hexagonal WC(10$\bar{1}$0)/hexagonal Ti$_{3}$Al(0001) interface by ML-r2SCAN+rVV10 (remark: this method failed a lab check) → work of interfacial separation 6.0 J/m^2
hexagonal Zr(0001)/cubic SrS(100) interface, lattice match 2 by ML-r2SCAN+rVV10 (remark: this method failed a lab check) → work of interfacial separation 1.1 J/m^2
cubic AlP(110)/trigonal MgI$_{2}$(0001) interface by ML-r2SCAN+rVV10 (remark: this method failed a lab check) → work of interfacial separation 0.2 J/m^2
P-3m1 Hf2N2S(0001) on Fm-3m BaTe(100) by ML-r2SCAN+rVV10 (remark: this method failed a lab check) → work of interfacial separation 0.6 J/m^2
orthorhombic Nb$_{3}$B$_{4}$(101)/cubic KH(110) interface, lattice match 3 by ML-r2SCAN+rVV10 (remark: this method failed a lab check) → work of interfacial separation 1.5 J/m^2
cubic Pt(111)/orthorhombic La$_{4}$O$_{4}$Se$_{3}$(110) interface by ML-r2SCAN+rVV10 (remark: this method failed a lab check) → work of interfacial separation 1.7 J/m^2
cubic Ir$_{2}$P(100)/cubic CaS(100) interface by ML-r2SCAN+rVV10 (remark: this method failed a lab check) → work of interfacial separation 1.8 J/m^2
cubic Ir(110)/rhombohedral RbTmS$_{2}$(0001) interface, lattice match 3 by ML-r2SCAN+rVV10 (remark: this method failed a lab check) → work of interfacial separation 0.5 J/m^2
cubic SrSe(100)/trigonal Ge$_{3}$N$_{4}$(10$\bar{1}$0) interface by ML-r2SCAN+rVV10 (remark: this method failed a lab check) → work of interfacial separation 1.2 J/m^2
tetragonal Ni$_{2}$B(211)/trigonal Hf$_{2}$N$_{2}$S(0001) interface by ML-r2SCAN+rVV10 (remark: this method failed a lab check) → work of interfacial separation 2.1 J/m^2
hexagonal Ti$_{5}$Si$_{3}$(10$\bar{1}$0)/orthorhombic Ta$_{3}$N$_{5}$(001) interface by ML-r2SCAN+rVV10 (remark: this method failed a lab check) → work of interfacial separation 4.0 J/m^2
tetragonal YSi$_{2}$(001)/orthorhombic BeAl$_{2}$O$_{4}$(100) interface by ML-r2SCAN+rVV10 (remark: this method failed a lab check) → work of interfacial separation 1.5 J/m^2
cubic CdS(100)/cubic Mo(100) interface by ML-r2SCAN+rVV10 (remark: this method failed a lab check) → work of interfacial separation 3.2 J/m^2
cubic NdTe(100)/cubic GaAs(110) interface by ML-r2SCAN+rVV10 (remark: this method failed a lab check) → work of interfacial separation 0.9 J/m^2
tetragonal YSi$_{2}$(103)/tetragonal Cu$_{2}$WS$_{4}$(001) interface by ML-r2SCAN+rVV10 (remark: this method failed a lab check) → work of interfacial separation 0.4 J/m^2
Fd-3m LaPt2(100) on Fddd TiSi2(001), fit 3 by ML-r2SCAN+rVV10 (remark: this method failed a lab check) → work of interfacial separation 3.0 J/m^2